Machine-learning estimates, not calculations

[ML-HSE06] polar orthorhombic HfO2 [Pca21], Ca at a Hf site paired with substitutional F on the O sublattice (remark: shallow levels aren't counted): energy of the -1/-3 transition above the valence band top = 5.78 eV